Surrogate-model predictions

4H-SiC, Si occupying one C site with Ga substituting for C as its nearest neighbour by ML-estimated HSE06 → charge-conserving binding energy for Ga_C(0) + Si_C(0) → Ga_C–Si_C(0) 0.36 eV
InGaZnO4 (space group P2/m), complex of a vacancy left by a missing Ga atom and the P_O substitutional defect at nearest-neighbour separation, an ordered alloy by ML-HSE06 → binding energy of the complex formed via P_O(+1) + v_Ga(-3) → P_O–v_Ga(-2) 2.62 eV
polar orthorhombic HfO2, Be_Hf-Nb_Hf complex by ML-HSE06 → complex binding energy for total charge -4 -0.3 eV